Machine-learning estimates, not calculations

When a calcium-for-aluminum substitution paired with a phosphorus-for-nitrogen substitution in wurtzite AlN [No. 186] is calculated with ML-estimated HSE06 (remark: shallow levels aren't counted), the transition level above valence band (+2/+1) is 0.99 eV.
When a palladium substitutional paired with nitrogen at an interstitial site in diamond cubic Si is calculated with ML-predicted HSE06 (remark: shallow levels aren't counted), the transition level above valence band (0/-1) is 0.75 eV.
When a niobium-for-hafnium substitution paired with potassium at an interstitial site in m-HfO₂ is calculated with ML-estimated HSE06, the binding energy (positive if they attract) (between neutral defects) is 1.57 eV.
When arsenic hopping between interstitial positions in 3C-SiC (q = +3) is calculated with surrogate r2SCAN, the migration barrier is 3.41 eV.